# Values estimated by a neural network for known or invented materials

When PdZn on GaAs(001) is calculated with ML-r2SCAN with HSE06 band edges (remark: this method failed a lab check), the electron barrier is 0.7 eV.

We ran ML-r2SCAN with HSE06 band edges on the Ti3Pt5/AlGaN2(0001) metal-semiconductor junction (remark: this method failed a lab check) and found that its electron barrier is 1.5 eV.